Throughout this document, values are a machine-learned model's estimates of what the named functional would produce, not calculations or measurements. Some random noise has been added.

With the estimated r2SCAN+rVV10 functional, the impurity-modified work of separation for Ag(111) in contact with rutile-type IrO2(110) across an interface containing Al at a coverage of 2/3 ML (remark: this method has passed no lab check, and failed one on pairs that react) works out to 2.3 J/m2.
At the estimated r2SCAN+rVV10 level, the relaxed interfacial work of separation for Ag(001) in contact with Ti-ended Mn5Si3-type Ti5Si3(0001) across an interface containing 1/2 ML of O (remark: this method has passed no lab check, and failed one on pairs that react) is 0.9 J/m2.
Method: estimated r2SCAN; property: separation energy per unit area (after relaxation, impurity kept on the side that minimizes the energy); structure: Na(110) on TiO2-ended SrTiO3(001) (cubic perovskite structure) with H at an areal density of 10.7 nm^-2 where the two meet (remark: not checked against measurements); value: 1.0 J/m2.
With the estimated r2SCAN functional, the work of adhesion (energy per area to part the interface into relaxed surfaces, leaving the impurity where the energy is lower) for an overlayer of Sn(100) on C49-type TiSi2(001) with C at a dose of 6.3e14 cm^-2 at the buried interface (remark: not checked against measurements) works out to 0.50 J/m2.
Going by estimated r2SCAN, the relaxed work of separation (impurity left on the energetically preferred surface) for an interface holding 4.2e14 C atoms per square centimetre between Ni(001) and Al2O3(11-20) (corundum structure) (remark: not checked against measurements) should be 0.67 J/m².
The interfacial work of separation obtained with estimated r2SCAN+rVV10 for the interface between Pt(111) and B-ended rhenium diboride-type ReB2(0001) containing 5.9e14 H atoms per square centimetre (remark: this method has passed no lab check, and failed one on pairs that react) is 3.0 J/m2.
For Al(111) bonded to TiSi2(010) (C49 structure) with F at an areal density of 12.8 nm^-2 in between (remark: not checked against measurements), the relaxed separation work expected from estimated r2SCAN is 0.2 J/m².
According to estimated r2SCAN+rVV10, the relaxed film-substrate work of separation for Au(001) deposited over Mg at a coverage of 0.80 ML on tugarinovite-type MoO2(010) (remark: this method has passed no lab check, and failed one on pairs that react) equals about 2.3 J/m2.
If estimated r2SCAN+rVV10 is used for the Re(0001)/tugarinovite-type MoO2(010) interface after the addition of an amount of H equivalent to 1/4 ML (remark: this method has passed no lab check, and failed one on pairs that react), the resulting relaxed separation work (lower of the values for leaving the impurity on the film or on the substrate) is 1.9 J/m².
If you need the relaxed separation work for In2O3(110) (bixbyite structure) coated with Pd(001), with 5.5e14 C atoms per square centimetre at the boundary (remark: not checked against measurements), estimated r2SCAN gives 1.1 J/m2.
Turning to the interface between La(111) and Ti2N(101) (anti-rutile structure) containing Cl at a dose of 1.1e15 cm^-2 (remark: this method has passed no lab check, and failed one on pairs that react), the estimated r2SCAN+rVV10 relaxed film-substrate work of separation amounts to 1.0 J/m².
